About these data: all values are estimated by a machine-learned model of the named method and are neither calculated nor measured. Some random noise has been added.

The ML-r2SCAN+rVV10 relaxed separation work for Cu(111) bonded to Pd2Si(10-11) (Fe2P structure) with N at a dose of 5.9e14 cm^-2 in between (remark: this method has passed no lab check, and failed one on pairs that react) is 2.8 J/m².
This section concerns monolayer MoS2 containing an extra Cu atom on the monolayer and one O atom adsorbed on the sheet as nearest neighbours, whose neutral-state binding energy in ML-HSE06 is about 1.60 eV.
Within the ML-HSE06 approximation, the pairwise binding energy for an empty La lattice site with Sb occupying one O site as its nearest neighbour in LaAlO3 (R-3c) (remark: all defects neutral) takes the value 7.03 eV.
The binding energy (cost of moving the two defects far apart, all species neutral) that ML-HSE06 assigns to the nearest-neighbour pair of the In-on-Si substitution and a single Fe interstitial in SiGe, ordered as zinc blende (the real alloy is random) is about 1.2 eV.
The pairing energy (isolated neutral defects minus neutral pair, positive if bound) obtained with ML-HSE06 for substitutional Sb on the Si site with one Cr atom in an interstitial position as its nearest neighbour in SiGe, ordered as zinc blende (the real alloy is random) is about 0.4 eV.
Evaluating the binding energy (neutral pair relative to its separate neutral parts, positive if bound) for the Zn interstitial paired with an interstitial N atom at nearest-neighbour distance in bulk 2H-MoS2 with ML-HSE06 gives 2.4 eV.
ML-r2SCAN relaxed work of separation for Cr(110) bonded to N-ended ε-TaN-type TaN(11-21) with 12.9 N atoms per square nanometre in between (remark: not checked against measurements): 1.63 J/m².
Based on ML-HSE06, the trap binding energy (last interstitial only, all species neutral, positive if trapped) for the Pd interstitial held at a vacancy whose nearest neighbours include one Sb in silicon is estimated at 3.19 eV.
When an interface between amorphous Y0.9Hf0.1O1.55 and SiGe3(001) containing one Hf atom in an interstitial position (remark: an idealized interface; a learned potential made the glass) is treated with ML-r2SCAN, the bulk-to-interface segregation energy is about -4.63 eV.
For Pd2Si(11-21) (Fe2P structure) coated with Cu(001), with H at 1/4 monolayer coverage at the boundary (remark: not checked against measurements), we find the ML-r2SCAN relaxed adhesion energy (work per area to split the interface, minimized over which surface keeps the impurity) to be 2.36 J/m2.
Checked the ML-HSE06 binding energy for one Mo atom in an interstitial position with the F_i defect as its nearest neighbour in ZrSiO4 (I41/amd) (remark: all defects neutral) and got 5.4 eV.
Result for a layer of Ag(001) on a substrate of HfC(001) (rock salt structure) with O at a coverage of 1.00 ML sandwiched between them (remark: not checked against measurements), ML-r2SCAN level, relaxed film-substrate work of separation: 0.9 J/m².
For the Sn(100)/TiSi2(001) (C49 structure) interface after the addition of 0.70 ML of Si (remark: this method has passed no lab check, and failed one on pairs that react), the work of separation (relaxed separated slabs minus the joined interface, per unit area, with the impurity on its preferred side) expected from ML-r2SCAN+rVV10 is about 1.1 J/m2.
The ML-r2SCAN+rVV10 value of the relaxed separation energy per unit area for the Rh(111)/monazite-type LaPO4(010) stack with 3.5 N atoms per square nanometre between the layers (remark: this method failed a lab check: a work of adhesion's change between two substrates) is 0.7 J/m2.
With exchange and correlation described by ML-HSE06, the pair dissociation energy (energy needed to split the neutral pair into isolated neutral defects) for polar orthorhombic HfO2 with one As atom in place of a host O atom sitting right next to interstitial Pd is 4.2 eV.
